Estimated by a model fitted to DFT

| Formula | Symmetry | Case | Theory | Complex binding energy (positive means attraction) for neutral defects [eV] |
|---|---|---|---|---|
| 4H-SiC | P63mc, no. 186 | Be incorporated on the Si sublattice next to Sn incorporated on the C sublattice | surrogate HSE06 | 3.38 |